Machine-learning estimates, not calculations

{"compound": "Pd3S(001) (Cmcm) grown on Cs2TeCl6(110) (Fm-3m)", "method": "surrogate r2SCAN+rVV10", "remark": "this method failed a lab check: work of separation", "work of separation [J/m²]": 0.4}
{"compound": "PtSn(10-10) (P6_3/mmc) grown on PtSe2(0001) (P-3m1)", "method": "surrogate r2SCAN+rVV10", "work of separation [J/m²]": 0.62}